La3Rh2Pt in Pnma by ML-r²SCAN → ΔHf -0.92 eV per atom
CsNH2 in P1, (2-14) surface, from the bulk band edges by ML-HSE → ionization potential (IP) 3.60 eV
bcc Cr (110)/pyrochlore Bi2Ru2O7 (100) junction by ML-r²SCAN+rVV10 (remark: this method failed a lab check) → work of separation per unit area 3.44 J/m²
amorphous Si37Te38Se25 by ML-r²SCAN+rVV10 (remark: a learned potential made the glass) → energy of formation ΔEf -0.13 eV per atom
amorphous Ta98Al2 oxide by ML-r²SCAN (remark: a learned potential made the glass) → static dielectric constant ε0 18.8
Y2Hf2O7 in Fd-3m, (211) surface, from the bulk band edges by ML-r²SCAN+U → ionization potential (IP) 5.44 eV
Cu16MnTi15As32 in P1 by ML-r²SCAN → shear elastic modulus 40.1 GPa
Al0.0625In0.9375Sb/In0.5625Al0.4375P heterojunction, (001) orientation, at the in-plane lattice constant of GaAs by ML-HSE06+SOC (remark: this method failed a lab check) → CBM of In0.5625Al0.4375P relative to Al0.0625In0.9375Sb 0.54 eV
ordered Hf0.5Zr0.5Si2 in Amm2 by ML-r²SCAN → ΔHf -0.61 eV per atom
La2TiO5 in Pnma, Al_Ti defect by ML-r²SCAN with HSE06 band edges (remark: further charges may be stable) → (0/−) acceptor level above the valence band 1.18 eV
amorphous As28S72 by ML-r²SCAN (remark: a learned potential made the glass) → static dielectric constant ε0 7.18
Ba4In9B3O22 in Ccce by ML-HSE → high-frequency dielectric constant 3.68